Approximate values: calculated results with some random noise added.

Here the n-SBH for TiAl (101) on a polar orthorhombic hafnia-structured ZrO$_2$ (110) substrate is given by approximate r²SCAN+rVV10 with HSE06 band edges as 1.43 eV.
When Nb on Zr's site next to a vacancy of O in monoclinic ZrO2 (P21/c) is treated with approximate r²SCAN, the ΔE relative to the closest pair (lowest found, q = +3, d = 4.91 Å) is about -0.05 eV.
The table lists the approximate r²SCAN+rVV10 with HSE06 band edges valence band lineup (KZnF$_3$ measured from MgSiAs$_2$) for the KZnF$_3$ (100)/MgSiAs$_2$ (001) interface as -3.60 eV.
Estimated three-dimensional migration energy for the silicon–vacancy pair moving on the gallium sublattice in zinc-blende GaSb (charge state -2) (approximate r²SCAN): about 1.90 eV.
The approximate HSE06 value of the pairing energy (neutral pair from neutral constituents, isolated defects minus complex) for the (Al$_\text{Si}$ + Bi$_\text{Si}$) complex in Si-I is 1.55 eV.
This section concerns antimony in hexagonal close-packed cobalt at 600 K, whose lowest site segregation energy ΔE$_{seg}$ in approximate r²SCAN is -0.70 eV.
With approximate r²SCAN, the three-dimensional migration energy for the gallium–vacancy pair moving on the zinc sublattice in zinc-blende ZnSe (charge state -1) is 1.47 eV.
In the case of Sc on Hf's site next to Si on Hf's site in HfO2 (Pca21) (remark: the host may rearrange around Sc_Hf–Si_Hf(+2); the host may rearrange around Sc_Hf(+1)), the pairing energy (Sc$_\text{Hf}^{+}$ + Si$_\text{Hf}^{+}$ → (Sc$_\text{Hf}$–Si$_\text{Hf}$)$^{2+}$, isolated defects minus complex) from approximate r²SCAN is -0.08 eV.
Evaluating the dopant segregation energy referenced to the bulk for substitutional B on Ge site 7 (1 Ti, 2 Ge and 1 Si neighbors) in plane 2 of the amorphous Ti$_{0.50}$(Si,Ge)0.50/Si$_{0.5}$Ge$_{0.5}$ contact (wide sample 9) with approximate r²SCAN (VASP, relaxed) gives about 0.67 eV.
Property: conduction band lineup (CaFI measured from BiOCl); system: CaFI on BiOCl; approximate r²SCAN+rVV10 with HSE06 band edges value: about 3.2 eV.
